Estimates from a network trained on simulations for real and hypothetical materials (not calculations).

[ML-HSE06 with spin-orbit coupling where it matters, over all directions] Ga11Sn2P3S21O4 (R3m, no. 160): electron effective mass = 0.81 m_0
[ML-DFT-HSE06] Te2Se2O3 (P21, no. 4), (101) surface, from the bulk band edges: ionisation energy = 6.18 eV
[ML-r2SCAN with hybrid band edges] B0.6Mg0.4O1.3/GaN interface (remark: a learned potential made the glass; this method failed a lab check): conduction band discontinuity ΔEc (positive if higher in B0.6Mg0.4O1.3) = 3.48 eV
[ML-r2SCAN+rVV10] P-43m Cu3TaS4(110) on Pm-3m BaSnO3(100) (remark: this method failed a lab check): work of separation per unit area = 1.01 J/m2